| Compound | Symmetry | Case | Method | Remark | Result |
|---|---|---|---|---|---|
| yttrium scandium sulfide (YScS₃) | No. 161 | - | ML-GW (G0W0 from r²SCAN) | - | predicted band gap 3.62 eV |
| Mg₀.₈₁₂₅Zn₀.₁₈₇₅Se/In₀.₂₅Al₀.₅₆₂₅Ga₀.₁₈₇₅As (substrate: InAs(001)) | - | - | ML-HSE06+SOC | this method failed a lab check | hole barrier from the first layer into the second -1.41 eV |
| a-(Al₂O₃)₀.₂₀₃(SiO₂)₀.₄₀₅(MgO)₀.₃₂₉(La₂O₃)₀.₀₆₃ | - | - | ML-DFT (r2SCAN) | a learned potential made the glass | formation energy -3.09 eV/atom |
| Y-Mg-Cu-Ag compound Y₃Mg₃Cu₂Ag | No. 189 | - | ML-DFT (r2SCAN) | - | plasma frequency 3.88 eV |
| GaSb₀.₀₆₂₅As₀.₉₃₇₅/GaAs (substrate: Ge(110)) | - | - | ML-HSE06+SOC | this method failed a lab check | hole barrier from the first layer into the second 0.12 eV |
| Hf-Fe-Cu-Bi compound Hf₃Fe₂CuBi₃ | No. 189 | - | ML-DFT (r2SCAN) | - | shear modulus 41.5 GPa |
| a-(SiO₂)₀.₇₀₅(MgO)₀.₂₅₉(Al₂O₃)₀.₀₃₆ | - | - | an ML model of a learned potential | - | density 2.39 g/cm³ |
| La10GaSi5 | C2 | - | ML-DFT (r2SCAN) | - | formation energy -0.63 eV per atom |
| Mn₃AsSe₃ | No. 176 | (123̄0) facet | ML-r²SCAN+rVV10 | - | work function 5.05 eV |
| RaSn₃Se₆S₄ | No. 143 | carriers: both | ML-HSE06 with spin-orbit coupling where it matters, averaged at 300 K, over all directions | - | mean hole mass in HSE06 1.55 mₑ |
| Ta₁₇SbN₃₀ | No. 38 | - | ML-DFT-PBEsol | - | bulk modulus 237 GPa |
| amorphous Si0.6Er0.4O1.8 on In2AsP | - | - | ML-r²SCAN with hybrid band edges | a learned potential made the glass; this method failed a lab check; 4f levels left out | electron barrier 3.92 eV |
| Ga₀.₄₃₇₅In₀.₅₆₂₅As/Cd₀.₇₅Hg₀.₂₅S (substrate: InP(001)) | - | - | ML-HSE06+SOC | this method failed a lab check | hole barrier from the first layer into the second 1.09 eV |
| two-layer AlTe slab | - | - | ML-r²SCAN+rVV10 | this method failed a lab check | work of separation 0.215 J/m² |
| amorphous As36Te53S11 | - | - | ML-r²SCAN+D3 | a learned potential made the glass | formation energy 0.09 eV/atom |
| Fe₆₂Nb₁₉Y₁₆Ga₃ metallic glass (at.%) | - | - | ML-DFT (r2SCAN) | a learned potential made the glass; the modulus is about 15% above a fully relaxed glass's | Young's modulus 92 GPa |
| Ca₂In/Si(100) interface | - | - | ML-r²SCAN with HSE06 band edges | this method failed a lab check | electron barrier 0.22 eV |
| Tl₂Cu₂Ge₂SeSO₄ | No. 12 | - | ML-hybrid DFT (HSE06) | - | formation energy -0.91 eV per atom |
| P4/mmm MnIr(112) on F-43m AlSb(100), fit 2 | - | - | ML-r²SCAN+rVV10 with HSE06 band edges | this method failed a lab check | electron barrier 1.19 eV |
| sodium calcium bismuth chloride (NaCa₂BiCl₈) | No. 10 | - | ML-r²SCAN+rVV10 | - | mean electron effective mass 1.46 electron masses |
| barium iron telluride (BaFe₄Te₆) | No. 2 | - | ML-DFT (r2SCAN) | - | bulk modulus 25.2 GPa |
| francium lithium aluminum phosphide (Fr₂LiAlP₂) | No. 72 | - | ML-DFT (r2SCAN) | - | mean electron effective mass 0.39 electron masses |
| K₄Mg₃Tl₂Sn₃Te₁₂ | No. 125 | - | ML-r²SCAN+rVV10 | - | shear modulus 12.0 GPa |
| Mg2GeS4 | Pnma | N on S's site, in the growth that favours it most | ML-r²SCAN with HSE06 band edges | further charges may be stable | formation energy with Fermi level in mid gap 2.37 eV |
| P4/nmm ZrSiS(001) on P42/nmc HfO2(001) | - | - | ML-r²SCAN+rVV10 with HSE06 band edges | this method failed a lab check | electron barrier 1.94 eV |
| a-Al₁₂Te₆₉Se₁₉ (at.%) | - | - | ML-r²SCAN+rVV10 | a learned potential made the glass | density 5.22 g/cm³ |
| La-Zr-Mg compound La₁₅Zr₄Mg | No. 123 | - | ML-DFT (r2SCAN) | - | formation energy 0.06 eV per atom |
| α-Ga(111)/double perovskite Ca₃WO₆(001) contact, fit 2 | - | - | ML-r²SCAN+rVV10 with HSE06 band edges | this method failed a lab check | electron barrier 0.67 eV |
| crystalline Ta₃YN₄/HfO₂ interface | - | - | ML-DFT (r2SCAN) | a learned potential made the glass | unrelaxed work of separation 1.83 J/m² |
| Rh(111) on CuAlO2(01−12) (delafossite structure) | - | - | ML-r²SCAN+rVV10 with HSE06 band edges | - | electron barrier 1.99 eV |
| magnesium strontium palladium fluoride (MgSrPdF₆) | No. 6 | - | ML-r²SCAN and HSE06 | - | electronic permittivity 2.34 |
| SbOI₂F | No. 12 | (111̄) facet | ML-r²SCAN+rVV10 | - | ionization potential 6.45 eV |